crystal & symmetry & functional & mean electron effective mass [m_e] \\
\hline
TlNaTeBr6 & P312 & ML-r2SCAN+rVV10 & 1.01 \\
orthorhombic Zn$_{4}$CoNbO$_{8}$ & No. 65 & ML-r2SCAN+U & 1.18 \\
orthorhombic Pt$_{2}$TiO$_{6}$ & No. 60 & ML-DFT (r2SCAN) & 1.34 \\
Bi2WO7 & P-1 & ML-r2SCAN+rVV10 & 1.17 \\
orthorhombic BaSrZnSe$_{3}$ & No. 62 & ML-r2SCAN+rVV10 & 0.45 \\
tetragonal Ca$_{3}$HgMo$_{4}$O$_{16}$ & No. 81 & ML-r2SCAN+rVV10, without spin-orbit coupling, over all directions & 1.94 \\
C11F10ClBO3 & P-1 & ML-r2SCAN+rVV10 & 6.7 \\
monoclinic Li$_{9}$NiCo$_{5}$Si$_{5}$O$_{20}$ & No. 7 & ML-r2SCAN+U & 19.6 \\
monoclinic Ga$_{4}$SiO$_{8}$ & No. 12 & ML-DFT (r2SCAN) & 0.34 \\
monoclinic CuZn$_{2}$AsO$_{6}$ & No. 15 & ML-DFT (r2SCAN) & 4.2 \\
SrV(AsO4)2 & C2/m & ML-r2SCAN+U & 7.3 \\
orthorhombic Cu$_{2}$SiSeS$_{2}$ & No. 44 & ML-DFT (r2SCAN) & 0.37 \\
CoMn2Ti3(VO4)6 & P1 & ML-r2SCAN+U & 12.7 \\
monoclinic CuScS$_{2}$ & No. 10 & ML-r2SCAN+rVV10 & 0.63 \\
monoclinic KMgCoCl$_{5}$ & No. 11 & ML-r2SCAN+U+rVV10 & 48 \\
monoclinic Rb$_{2}$KHoF$_{6}$ & No. 14 & ML-DFT (r2SCAN) & 0.54 \\
monoclinic Sb$_{2}$Pd$_{3}$Se$_{2}$S$_{6}$ & No. 8 & ML-r2SCAN+rVV10 & 0.53 \\
monoclinic AlSi$_{29}$C$_{29}$N & No. 8 & ML-DFT (r2SCAN) & 0.41 \\
Sn(SH)F & I41/amd & ML-DFT (r2SCAN) & 0.37 \\
Ga2Te3 & P21/c & ML-r2SCAN+rVV10 & 0.71 \\
orthorhombic Sb$_{2}$HfS$_{5}$ & No. 63 & ML-r2SCAN+rVV10 & 0.48 \\
monoclinic ZrSnTeSe$_{2}$O & No. 4 & ML-r2SCAN+rVV10 & 0.60 \\
rhombohedral UH2F2 & R-3m, No. 166 & ML-r2SCAN+rVV10 & 7.6 \\
orthorhombic KAlPaSe$_{3}$ & No. 63 & ML-r2SCAN+rVV10 & 4.3 \\